ML-r2SCAN, quasi-harmonic to first order predicts that TiAl3B8 (space group P6/mmm) has a mean linear thermal expansion coefficient at 300 K from r2SCAN of 8.4 ppm/K.